# Values estimated by a neural network (not first-principles results)

Task: estimate the ML-r2SCAN on a learned potential's paths result for O vacancy migration in YBi7Au8O24 [Pm] (ion charge: -2, path: the easiest).
Answer: migration energy 0.96 eV

Task: estimate the ML-r2SCAN result for the a-HfO2–Ni3V interface (remark: a learned potential made the glass; this method failed a lab check).
Answer: effective gate work function φm,eff 4.19 eV